According to ML-r2SCAN with HSE06 band edges, a manganese-on-holmium substitution (MnHo) in NbHoSr2O6 [Fm-3m] (remark: further charges may be stable; 4f levels left out) has an acceptor ionization energy (-/0) of 2.74 eV.

According to ML-DFT-HSE06, a vanadium-on-titanium substitution in TiZn3O5 [Pmma] (remark: further charges may be stable) has an acceptor ionization energy (-/0) of 2.57 eV.